Estimates from a network trained on simulations for real and hypothetical materials (not calculations)

Ba20Mg9In6Ga3Ir2 [I4mm] was studied in ML-r²SCAN, where its absorptive part ε_2 of the complex permittivity for 633 nm light equals 13.

Within ML-r²SCAN, BaZrSiNi2Pd3 [No. 8] is found to have an absorptive part ε_2 of the complex permittivity for 633 nm light of 19.

Within ML-r²SCAN, Ca4ZnAl intermetallic [No. 123] is found to have an absorptive part ε_2 of the complex permittivity for 633 nm light of 7.

Ca4NbGa2AgPtRh [P21/m] was studied in ML-r²SCAN, where its absorptive part ε_2 of the complex permittivity for 633 nm light equals 17.

the strontium vanadium copper antimonide Sr2V4CuSb3 [No. 115] was studied in ML-r²SCAN, where its absorptive part ε_2 of the complex permittivity for 633 nm light equals 13.

Sc2Zn2In intermetallic [No. 127] was studied in ML-r²SCAN, where its absorptive part ε_2 of the complex permittivity for 633 nm light equals 18.

W4Pd5Zn [P4/mmm] was studied in ML-r²SCAN, where its absorptive part ε_2 of the complex permittivity for 633 nm light equals 26.

Gd2RuRhZn intermetallic [No. 44] was studied in ML-r²SCAN, where its absorptive part ε_2 of the complex permittivity for 633 nm light equals 19.